Machine-learning estimates, not calculations

Calculations on C2/m HgCdO2(010) on Pm-3m KZnF3(110) with ML-predicted r2SCAN+rVV10 yield a work of separation W_sep of 0.82 J/m².
Calculations on the SiTe2 (10-10)/NbSe2 (0001) interface with ML-predicted r2SCAN+rVV10 yield a work of separation W_sep of 0.26 J/m².
Calculations on Al-terminated Ti2AlC (0001) with a Ce (111) overlayer with ML-predicted r2SCAN+rVV10 (remark: this method has passed no lab check, and failed one on pairs that react) yield a work of separation W_sep of 2.52 J/m².
Calculations on P63/m Nb3Se4(10-10) on Pm-3m Pd3Sn(110) with ML-predicted r2SCAN+rVV10 yield a work of separation W_sep of 1.82 J/m².